Cu4Ge5Te3Se6 (Amm2, No. 38)
functional: ML-r2SCAN+rVV10
predicted bandgap energy: 0.00 eV